README: all listed values are machine-learned estimates of what the stated method would give and should not be cited as calculations or measurements. Some random noise has been added.

Going by ML-HSE06, the incremental binding energy (separate cluster and interstitial minus the combined complex, all neutral) for the vacancy-centred C2V cluster in Si with an interstitial F atom attached should be 2.6 eV.
Property: binding energy for neutral pair from neutral constituents (energy released on pairing); system: a B–Li defect pair (B_Ge–Liᵢ) in zinc blende SiGe (an ordered alloy); ML-HSE06 value: 1.3 eV.
Question: For TiN(001) on TaN-terminated Ta<sub>2</sub>N(11-21) with 0.46 ML of Cl between them (remark: this method has passed no lab check, and failed one on pairs that react), what is the work of separation (relaxed, with the impurity staying on whichever surface gives the lower energy) in ML-r2SCAN+rVV10? Answer: 0.8 J/m².
At the ML-r2SCAN level, the impurity-modified work of separation for W(110)/Hf-terminated HfB<sub>2</sub>(0001) with 0.50 ML of N between film and substrate (remark: not checked against measurements) is about 4.2 J/m².
The ML-HSE06 prediction for the binding energy (> 0 is attractive) for neutral defects of B_Ga–H_i in monoclinic Ga2O3 is 1.5 eV.
System: niobium substituting for germanium neighboring interstitial hydrogen in zinc-blende Si$_{0.5}$Ge$_{0.5}$ (an ordered alloy); functional: ML-HSE06; complex binding energy (neutral defects, isolated defects minus complex): about 2.1 eV.
If ML-r2SCAN+rVV10 is used for Cu(001) on N-terminated tungsten carbide-type TaN(0001) with 4.8e14 F atoms per square centimetre between them (remark: this method has passed no lab check, and failed one on pairs that react), the resulting relaxed separation work (lower of the values for leaving the impurity on the film or on the substrate) is 1.5 J/m².
Result for the amorphous Sc<sub>2</sub>O<sub>3</sub>/Si<sub>3</sub>Ge(001) interface with substitutional Te on the Si site (remark: an idealized interface; a learned potential made the glass), ML-r2SCAN level, dopant segregation energy: -1.1 eV.
